Estimates for ideal, clean interfaces

[surrogate r2SCAN+rVV10] WSi2(001)/cubic GaN(110) (remark: this method failed a lab check: work of separation): work of separation = 3.17 J/m²
[surrogate r2SCAN+rVV10] LiPb(10-11)/PtS2(0001) (remark: this method failed a lab check: work of separation): work of separation = 1.12 J/m²
[surrogate r2SCAN+rVV10] Cu2CdGeTe4(001)/CdZnTe2(100) [zincblende (110)]: work of separation = 0.36 J/m²
[surrogate r2SCAN+rVV10] Ca(110)/Ir4Si5(001): work of separation = 2.32 J/m²
[surrogate r2SCAN+rVV10] Ni(100)/TiTc(100): work of separation = 4.61 J/m²
[surrogate r2SCAN+rVV10] I4/mcm Hf2Si(101) on R-3m NiBr2(0001) (remark: this method failed a lab check: work of separation): work of separation = 0.59 J/m²
[surrogate r2SCAN+rVV10] Pt(110)/V3B2(100): work of separation = 6.24 J/m²
[surrogate r2SCAN+rVV10] TaTe2(20-1)/Zr3O(0001): work of separation = 1.88 J/m²
[surrogate r2SCAN+rVV10] SiTe2(10-10)/LuTaO4(010) (remark: this method failed a lab check: work of separation): work of separation = 0.29 J/m²
[surrogate r2SCAN+rVV10] TmAu(110)/CuAl2(101): work of separation = 2.4 J/m²
[surrogate r2SCAN+rVV10] LaZn5(11-21)/SrS(100) (remark: this method failed a lab check: work of separation): work of separation = 0.68 J/m²
[surrogate r2SCAN+rVV10] ZrTe(10-10)/RbTmO2(10-14) (remark: this method failed a lab check: work of separation): work of separation = 0.39 J/m²
[surrogate r2SCAN+rVV10] Ni(001) on top of Ga-ended Ti2GaC(0001) (remark: this method has passed no lab check, and failed one on pairs that react): work of separation = 4.39 J/m²
[surrogate r2SCAN+rVV10] Co2MnSn(111)/HfSe2(0001) (remark: this method failed a lab check: work of separation): work of separation = 1.31 J/m²
[surrogate r2SCAN+rVV10] CoGa(111)/Hf2S(0001): work of separation = 4.83 J/m²
[surrogate r2SCAN+rVV10] Ca2Ta2O7(100)/AlN(11-20): work of separation = 1.65 J/m²
[surrogate r2SCAN+rVV10] In(101) on top of V-ended V3Si(001) (remark: this method has passed no lab check, and failed one on pairs that react): work of separation = 2.42 J/m²
[surrogate r2SCAN+rVV10] Ca(001) on SrF2(110) (fluorite structure) (remark: this method failed a lab check: a work of adhesion's change between two substrates): work of separation = 0.51 J/m²
[surrogate r2SCAN+rVV10] NdHg(111)/Pd13Te3(111): work of separation = 3.51 J/m²
[surrogate r2SCAN+rVV10] tetragonal HfO2(001)/Ge4As2Te7(0001): work of separation = 0.35 J/m²
[surrogate r2SCAN+rVV10] TaN(10-11) (P-62m)/MnSb(10-11): work of separation = 2.14 J/m²
[surrogate r2SCAN+rVV10] Cu2GeTe3(101)/Ho2O2Se(0001) (remark: this method failed a lab check: work of separation): work of separation = 0.57 J/m²
[surrogate r2SCAN+rVV10] tetragonal YSi2(001)/SrS2(100) (remark: this method failed a lab check: work of separation): work of separation = 1.12 J/m²
[surrogate r2SCAN+rVV10] P3112 V6C5(0001) on Fm-3m Al(111): work of separation = 4.1 J/m²
[surrogate r2SCAN+rVV10] LuPd(110)/TaMoN(001): work of separation = 1.91 J/m²
[surrogate r2SCAN+rVV10] Al(001) on CaCO3(10−14) (calcite structure) (remark: this method failed a lab check: a work of adhesion's change between two substrates): work of separation = 0.53 J/m²
[surrogate r2SCAN+rVV10] Au(111)/Hf(10-11): work of separation = 4.03 J/m²
[surrogate r2SCAN+rVV10] In(101) on BaSO4(100) (baryte structure) (remark: this method failed a lab check: a work of adhesion's change between two substrates): work of separation = 0.4 J/m²
[surrogate r2SCAN+rVV10] FeP2(101)/Cu2ZnSnS4(100): work of separation = 1.32 J/m²
[surrogate r2SCAN+rVV10] tetragonal HfO2(001)/SrCO3(101): work of separation = 0.89 J/m²
[surrogate r2SCAN+rVV10] rhombohedral MoS2(0001)/Sr2Ta2O7(010): work of separation = 0.36 J/m²
[surrogate r2SCAN+rVV10] ZrPtGe(100)/Mo2C(010): work of separation = 4.6 J/m²